an ML model of a dielectric-dependent hybrid+SOC gives β-In₀.₅Al₁.₅O₃/β-Ga₀.₇₅Al₁.₂₅O₃ on a (010) β-Ga₂O₃ substrate (remark: this method failed a lab check) a barrier height for electrons going from β-Al₁.₅In₀.₅O₃ to β-Al₁.₂₅Ga₀.₇₅O₃ of 0.49 eV.